Surrogate-model predictions:

With ML-GGA-PBEsol, we obtain for the (10-11) surface of Zr2Cu3Zn8Al6 in R-3m a work function of 4.4 eV.

Calculations on a (010)-oriented surface of YMn₄Al₈ in Cm with ML-r²SCAN yield a work function of 4.2 eV.

Calculations on the (001) surface of Rh3S8 in P21/c with ML-r²SCAN yield a work function of 5.3 eV.

Calculations on a (022̄1)-oriented surface of Pt₆TlGa₂ in R32 with ML-r²SCAN yield a work function of 4.8 eV.

Calculations on a (001)-oriented surface of Be₁₃Si₂SbTe₂Mo₄ in C2/m with ML-r²SCAN yield a work function of 4.5 eV.

With ML-r²SCAN, we obtain for a (110)-oriented surface of Nb₃Rh₂Au in P4/mmm a work function of 4.4 eV.

Calculations on a (001)-oriented surface of CuB₂O₆ in P4₂/mnm with ML-r²SCAN yield a work function of 7.0 eV.

Calculations on the (101) surface of LaPt4Bi2 in I4/mmm with ML-r²SCAN yield a work function of 4.1 eV.